formula, space group, system, theory, remark, result
MoS6TcV(0001), #176, -, ML-r2SCAN+rVV10, -, ionization energy 5.84 eV
AcSbTe, #129, -, ML-r2SCAN+rVV10, -, formation energy -1.51 eV/atom
BiLa3Ni3, #167, -, ML-r2SCAN+rVV10, -, shear modulus 20.5 GPa
cubic ErSb(100) deposited on γ-Sr2GeSe4(100), -, -, ML-r2SCAN+rVV10 with HSE06 band edges, this method failed a lab check; 4f levels left out, electron barrier 0.74 eV
"a-SiO2/(V,Ti)Ox/a-HfO2 (V:Ti = 50:50 in the interlayer)", -, -, ML-r²SCAN, a learned potential made the glass; this method failed a lab check; the HfO2 is largely crystalline, threshold shift -0.207 V
Ir5Pt2(01-15), #166, -, an ML model of the study of adsorption in HSE06 (starting from r2SCAN's structures), -, adsorption energy of OH by HSE06 0.36 eV
melt-quenched amorphous Fe71K9W20, -, -, ML-r²SCAN, a learned potential made the glass; the modulus is about 15% above a fully relaxed glass's, Young's modulus 98 GPa
Zn2ZrO4, Imma, interstitial Zn, ML-r2SCAN with HSE06 band edges, further charges may be stable, transition level above valence band (+1/0) 3.68 eV